Estimates, from a fitted model

Table. ML-estimated enthalpy of formation ΔH_f [eV per atom].
Rb₃Al₂H₉ = -0.31
Na₃Cd₂H₆C₈N₁₅ = -0.06
YZn3Ge3HO10 = -2.1
AlS₃ = -0.9
Ca₁₄Ge₁₉ = -0.56
Ga(HO)₃ = -1.5
CaCu₂HBr₅ = -1.1
Ag2Sb = 0.01
K₃PrAs₂H₄O₁₀ = -1.9
Rb2Si7 = -0.07
Cd₂Si = 0.02
Fe₂GeC₂ = 0.09
Be₃ZnBr₈ = -1.2
Cs2AlH5 = -0.33
N₂Sr₃ = -0.70
GaOs (Pm3̄m) = -0.12
CaBi₂Au₂ = -0.44
RuSeI = -0.35
HoSmOF₄ = -4.2
CeH₂Cl₆ = -1.5
Rh₃Si₇ = -0.48
TbOBr = -3.3
InH₃ = 0.33
GdH₁₂Cl₃O₆ = -1.4